Estimated by a model fitted to DFT

HfZrO4 (Pc), Mg on Hf's site next to interstitial N, an ordered alloy by ML-predicted HSE06 (remark: shallow levels aren't counted) -> ε(+1/0) referenced to the valence band edge 1.83 eV
diamond cubic Si, P_Si-Cu_i pair by surrogate HSE06 -> binding energy for E_F pinned at the valence band's top -0.46 eV
c-BN, nearest-neighbor pair of Re at a B site and Mn at a B site by ML-predicted HSE06 (remark: shallow levels aren't counted) -> ε(+2/+1) referenced to the valence band edge 1.46 eV
In0.5Ga0.5As, with In and Ga in alternate (001) planes (the real alloy is mostly random), O on As's site next to interstitial H by ML-predicted HSE06 -> binding energy for E_F pinned at the valence band's top 0.51 eV